Surrogate-model predictions

At the estimated HSE06 level, Sn on Hf's site next to interstitial Co in polar orthorhombic HfO2 shows a complex binding energy for total charge -2 of 0.6 eV. According to ML-estimated HSE06, the Fe_Ga-In_Ga complex in zinc-blende GaAs (F-43m) has a neutral binding energy of 0.04 eV. According to ML-estimated HSE06, a complex of C in place of one O atom and an O_i interstitial in alpha-quartz SiO2 (remark: shallow levels aren't counted) has a distance of the 0/-1 level below the conduction band of 2.62 eV. According to ML-estimated HSE06, O(i) [0] in MoS2 (P63/mmc) (bulk 2H) has a diffusion barrier of 1.57 eV. At the estimated HSE06 level, the N-on-O substitution in the first coordination shell of substitutional Lu on the Ti site in anatase TiO2 shows a pair binding energy for a Fermi level at mid-gap of 0.43 eV. At the estimated HSE06 level, iodine in place of one oxygen atom next to a copper atom at an interstitial site in rock-salt MgO (remark: shallow levels aren't counted) shows a transition level above valence band (+3/+2) of 1.97 eV. According to ML-predicted HSE06, the S_C-Se_Si complex in 4H-SiC (remark: shallow levels aren't counted) has a +1/0 thermodynamic level below the CBM of 0.53 eV. According to ML-predicted HSE06, a nearest-neighbor pair of a V_Ga vacancy and Mg in place of one Ga atom in cubic GaSb has a binding energy, neutral complex from neutral partners of 0.37 eV.